ML estimates for real and hypothetical materials (not first-principles results).

With ML-r2SCAN+rVV10 with HSE06 band edges, we obtain for rhombohedral AgScO₂ (011̄2) contacted by monoclinic TaSb₂ (101̄) (remark: this method failed a lab check) an electron barrier of 1.36 eV.
Calculations on orthorhombic InGaSeO₂ (010) (space group #36) with an ML model of the study of adsorption in HSE06+D4 (starting from r2SCAN's structures) yield an adsorption energy of CO by HSE06+D4 of -0.28 eV.
Calculations on monoclinic RaTi₅O₁₁ (101̄) (space group #14) with ML-r²SCAN yield an ionization potential of 6.86 eV.
With ML-r²SCAN, we obtain for LiTiPdIn (space group P21) an energy of formation of -0.47 eV per atom.